Machine-learning estimates, not calculations

crystal; space group; system; method; result
zinc-blende GaAs; -; P on Ga's site next to Te on As's site; surrogate HSE06; fixed-charge binding energy for P_Ga(0) + Te_As(+1) → P_Ga–Te_As(+1) 0.62 eV
monoclinic HfO2; -; interstitial F next to a single Li interstitial; estimated HSE06; neutral binding energy 4.83 eV
3C-SiC; -; Pt_C-N_i complex; estimated HSE06; energy gain upon Pt_C(0) + N_i(0) → Pt_C–N_i(0) 1.68 eV
cubic Sc2O3; Ia-3; B on Sc's site next to F on O's site; ML-HSE06; E_B (neutral) 1.05 eV
rhombohedral LaAlO3; R-3c; interstitial Be beside a V_Al vacancy; surrogate HSE06; binding energy (positive if they attract) (v_Al(0) + Be_i(+2) → v_Al–Be_i(+2)) 2.13 eV
β-Ga2O3; -; nearest-neighbour pair of substitutional P on the Ga site and the O monovacancy; ML-estimated HSE06; charge-neutral pair binding energy 0.43 eV